Estimates, from a fitted model

# ML-estimated E_g [electron volts]
monoclinic Ba2Ni3P4H2O16 (P2_1/c) is 4.51
InNaS0.4Se1.6 is 2.63
GaP0.98N0.02 is 2.16
Na2Yb2B2SO10 is 3.81
NdRh0.1Sc0.9O3 is 3.51
Sr3N2 is 0.99
Cs2AgLaBr6 is 4.15
Ba0.99Sr0.01CaMgSb2 is 0.90
RbMn0.97Fe0.03F3 is 6.72
Nd2P2ClO9 is 6.32
Rb3RhO3 is 1.26
Fm-3m Pb0.91Sn0.09S is 0.37
K8B18RhS21 is 2.41
BaZn2CrFeAs4 is 0.38
Ca5Ge2N6 is 2.84
YCrP4 is 0.40